monoclinic BaAgYTe₃ in P2₁/m, no. 11 / ML-r2SCAN+rVV10 / characteristic Debye temperature Θ 188 K
rhombohedral La₂Rh₃Ge in R3̄m, no. 166 / ML-r²SCAN / characteristic Debye temperature Θ 237 K
pyrochlore Hg₂Cu₂SF₆ / ML-r2SCAN+U / characteristic Debye temperature Θ 239 K
orthorhombic Ti₃ScO in Ama2, no. 40 / ML-r²SCAN / characteristic Debye temperature Θ 518 K